Surrogate-model predictions

| crystal | symmetry | case | method | remark | result |
|---|---|---|---|---|---|
| wurtzite GaN | P63mc | Mn at a Ga site next to a Cr interstitial | surrogate HSE06 | shallow levels aren't counted | (+2/+1) level measured from the valence band maximum 1.06 eV |
| HfZrO4 | Pc | Li on Hf's site next to Na on Zr's site, an ordered alloy | estimated HSE06 | - | binding energy evaluated at the host's own trapped hole's level 1.23 eV |
| HfO2 | - | As_O bound to a nearest-neighbour O vacancy [+3], polar orthorhombic | ML-r2SCAN | - | energy barrier for diffusion (excluding formation) 1.93 eV |
| ZnTe | - | N_i in the -2 charge state, zinc-blende | ML-r2SCAN | - | activation energy for migration 1.06 eV |
| periclase (MgO) | - | Ti atom occupying a Mg site next to a Li atom at an interstitial site | surrogate HSE06 | - | stabilization energy of the pair in Ti_Mg(+2) + Li_i(+1) → Ti_Mg–Li_i(+3) -0.82 eV |
| β-Ga2O3 | - | complex of substitutional As on the O sublattice and Ba at a Ga site | ML-estimated HSE06 | shallow levels aren't counted | ε(+4/+2) referenced to the valence band edge 1.9 eV |
| monoclinic ZrO2 | - | complex of substitutional Si on the Zr site and a single Li atom replacing Zr at nearest-neighbour separation | surrogate HSE06 | shallow levels aren't counted | (+1/0) level measured from the valence band maximum 0.8 eV |
| tetragonal SrTiO3 | - | Sc atom occupying a Ti site next to a Si_O substitution | estimated HSE06 | shallow levels aren't counted | +3/+1 charge-state transition energy above the VBM 2.39 eV |